Surrogate-model predictions.

According to ML-r2SCAN+rVV10, monoclinic Sc4Se3Te2 (C2/m) has an E_form of -1.74 eV atom⁻¹. According to ML-r2SCAN, triclinic Sr2TiHgB2O8 (P-1) has an E_form of -2.71 eV atom⁻¹. At the ML-r2SCAN+rVV10 level, triclinic Ac2Si2S7 (P-1) shows an E_form of -1.62 eV atom⁻¹. At the ML-r2SCAN+rVV10 level, orthorhombic MgIn4P4Te (Imm2) shows an E_form of -0.46 eV atom⁻¹.